Values estimated by a neural network for materials that may not exist:

crystal; space group; case; theory; remark; result
NbPtSi on CdTe(001); -; -; ML-r2SCAN; -; interfacial energy γ 1.25 J/m²
Cs2NiCdF6; Fm-3m; (100) surface; ML-r2SCAN; -; E_vac − E_VBM 5.49 eV
trigonal BaAlGeH; P3m1, #156; -; ML-HSE06; -; estimated band-gap energy 1.19 eV
Ir(001) coating on YF3(010); -; -; ML-r2SCAN+rVV10; this method failed a lab check; interfacial cleavage energy 0.48 J/m²
amorphous Al2O3/B2O3-doped HfO2 (11.8 mol% Al2O3 and 5.9 mol% B2O3); -; -; ML-r2SCAN+rVV10; a learned potential made the glass; material density 7.94 g cm⁻³
Fm-3m Rh(111) on Fm-3m Co2FeAl(110), fit 2; -; -; ML-r2SCAN+rVV10; this method failed a lab check; work of separation (WoS) 5.24 J/m²
crystalline Ti3Ta on amorphous Al2O3 with 7 O/nm² between them; -; -; ML-r2SCAN; "a learned potential made the glass; this method failed a lab check"; EWF 3.76 eV
tetragonal Ca3Sn2O7; I4/mmm, #139; -; ML-HSE06; -; electronic contribution to the dielectric constant 3.57